| Formula | Symmetry | Theory | ħω_p [eV] |
|---|---|---|---|
| CaY<sub>2</sub>ThIn<sub>3</sub>Pd | Fm-3m, No. 225 | ML-r²SCAN | 2.9 |